Throughout this document, values are a machine-learned model's estimates of what the named functional would produce, not calculations or measurements. Some random noise has been added.

Using ML-predicted HSE, we find that the binding energy of the added interstitial for Li at an interstitial site bound to a complex of one vacancy and three Sn on adjoining lattice sites in α-germanium (remark: all defects neutral) is 0.8 eV.
Using ML-predicted HSE, we find that the complex binding energy (neutral pair from neutral constituents, positive if bound) for the Pt_Ge–Mg_Ge pair in zinc-blende Si0.5Ge0.5 (F-43m, ordered mixed crystal) is 0.6 eV.
ML-predicted HSE puts the total complex binding energy (summed formation energies of the neutral constituents minus that of the neutral cluster) for a single BeAsV defect in diamond-cubic Ge at 2.3 eV.
Here the stepwise interstitial binding energy for an extra Nb atom between lattice sites bound to a complex of one vacancy and one In on adjoining lattice sites in diamond cubic Si (Fd-3m) (remark: all defects neutral) is given by ML-predicted HSE as 2.18 eV.
For the Ta_i defect bound to the dopant-decorated vacancy BeV in α-Ge (remark: all defects neutral), ML-predicted HSE gives the interstitial-to-cluster binding energy as about 3.3 eV.
The ML-predicted HSE binding energy E_b for neutral defects (isolated defects minus complex) for a defect pair of a vanadium interstitial and a Si vacancy defect in zinc-blende Si₀.₅Ge₀.₅ (an ordered alloy) is 2.7 eV.
System: La on Ge's site next to interstitial S in zinc-blende SiGe (F-43m, an ordered alloy); functional: ML-predicted HSE; complex binding energy (isolated defects minus complex) for neutral defects: 2.25 eV.
ML-predicted HSE puts the complex binding energy (> 0 is attractive) for neutral pair from neutral constituents for Ga at the Si position paired with N at the Ge position in zincblende SiGe (an ordered alloy) at 1.6 eV.
